Surrogate-model predictions

* LaAlO₃ (lanthanum aluminate) (R-3c, #167), interstitial W (Wᵢ) diffusion, rhombohedral, charge state 0: ML-predicted HSE06 migration barrier 1.58 eV
* ZnSe (zinc selenide), interstitial Co (Coᵢ) diffusion, charge state +1: estimated HSE06 migration barrier 0.44 eV
* CdTe (cadmium telluride), interstitial Zr (Zrᵢ) diffusion, charge state +1: estimated HSE06 migration barrier 1.34 eV
* TiO₂ (titanium dioxide) (P4₂/mnm, #136), interstitial Co (Coᵢ) diffusion, rutile, charge state +1: ML-predicted r2SCAN migration barrier 0.89 eV
* Cu (copper), vacancy-assisted diffusion of substitutional As on Cu sites: ML-predicted r2SCAN migration barrier 0.84 eV
* In₂O₃ (indium oxide) (Ia-3, #206), interstitial Ti (Tiᵢ) diffusion, bixbyite, charge state +3: surrogate r2SCAN migration barrier 1.47 eV
* HfO₂ (hafnium oxide) (Pca2₁, #29), interstitial Bi (Biᵢ) diffusion, polar orthorhombic, charge state +3: ML-HSE06 migration barrier 2.24 eV
* Y₂O₃ (yttrium oxide) (Ia-3, #206), vacancy-assisted diffusion of substitutional Li on Y sites, bixbyite, charge state -5: surrogate r2SCAN migration barrier 1.93 eV
* HfSiO4 (I41/amd), Ti migration by the interstitial mechanism, zircon-type, charge +1: estimated HSE06 migration barrier 0.68 eV